Estimates from a network trained on simulations for known or invented materials (not simulated directly)

ML-r²SCAN gives CuGe12Si16Sb3 (P1) a mean lattice thermal conductivity with one isotope of each element at 300 K by the Boltzmann equation in r2SCAN of 14.6 W/(m K).